ML estimates for real and hypothetical materials (not simulated directly).

ML-r²SCAN+rVV10 run on InI(0001) surface [R-3m, No. 166] finished: IP = 5.0 eV
ML-r²SCAN+rVV10 run on rutile-type RuO2(211) surface finished: IP = 5.6 eV
ML-r2SCAN run on MoLa2O6(10-12) surface [P-3, No. 147] finished: IP = 6.3 eV
ML-r2SCAN run on SiO2(01-12) surface [P3121, No. 152] finished: IP = 8.1 eV
ML-r2SCAN run on Ca2GeO4 [Pbca], (010) surface finished: IP = 5.9 eV
ML-r2SCAN run on Cr2IrSe5 [Pnma], (001) surface finished: IP = 5.4 eV
ML-r2SCAN run on AlBi3Sb2O11(010) surface [Pc, No. 7] finished: IP = 6.6 eV
ML-r²SCAN+rVV10 run on Fr2Sc4O7 [P21/c], (100) surface finished: IP = 3.0 eV
ML-r2SCAN run on ZnLiKSe2(116) surface [I-4m2, No. 119] finished: IP = 4.8 eV
ML-r2SCAN run on K2Sb4O11 [C2/m], (11-1) surface finished: IP = 6.0 eV
ML-r²SCAN+rVV10 run on CaO(001) surface [P4/nmm, No. 129] finished: IP = 4.3 eV
ML-r2SCAN run on CaAu2S4O16(110) surface [C2/m, No. 12] finished: IP = 8.6 eV
ML-r2SCAN run on Yb2Ni2O5(010) surface [Pbam, No. 55] finished: IP = 4.9 eV
ML-r2SCAN run on Ca5Se4S [Cmc21], (510) surface finished: IP = 5.0 eV
ML-r²SCAN+rVV10 run on WMgO4(010) surface [P2/c, No. 13] finished: IP = 7.3 eV
ML-r2SCAN run on NaGdGeO4 [Pnma], (010) surface finished: IP = 5.6 eV
ML-r2SCAN run on ScCsTe2(0001) surface [P63/mmc, No. 194] finished: IP = 1.4 eV
ML-r2SCAN run on WSmN3(11-1) surface [C2/c, No. 15] (remark: 4f levels left out) finished: IP = 4.6 eV
ML-r2SCAN run on AlMgSr2N3(101) surface [P21, No. 4] finished: IP = 2.4 eV
ML-r²SCAN+rVV10 run on GeTeSe(100) surface [P21/c, No. 14] finished: IP = 5.4 eV
ML-r²SCAN+rVV10 run on C14H7N3O6(110) surface [P2/c, No. 13] finished: IP = 6.3 eV
ML-r²SCAN+rVV10 run on W7In7NdN22(010) surface [Pm, No. 6] (remark: 4f levels left out) finished: IP = 5.3 eV
ML-r2SCAN run on LaOI(114) surface [P4/nmm, No. 129] finished: IP = 5.9 eV
ML-r2SCAN run on Tl2Si2O7 [C2/m], (001) surface finished: IP = 7.2 eV
ML-r2SCAN run on ZnGa3ON3 [P1], (001) surface finished: IP = 5.7 eV
ML-r2SCAN run on Mo4SnNa4O16(101) surface [I41/a, No. 88] finished: IP = 7.1 eV
ML-r²SCAN+rVV10 run on AlMgBO4(101) surface [Imma, No. 74] finished: IP = 5.0 eV
ML-r²SCAN+rVV10 run on In3Pr3GeTe6S2(001) surface [P-1, No. 2] (remark: 4f levels left out) finished: IP = 4.9 eV
ML-r2SCAN run on Ca6Sb3As(100) surface [P21/c, No. 14] finished: IP = 3.6 eV
ML-r2SCAN run on RhAgP2O7(010) surface [P21/c, No. 14] finished: IP = 6.3 eV
ML-r2SCAN run on Rb2Li2HfO4 [Cmce], (001) surface finished: IP = 4.1 eV
ML-r2SCAN run on stannite SnCoCu2Se4(001) surface finished: IP = 5.0 eV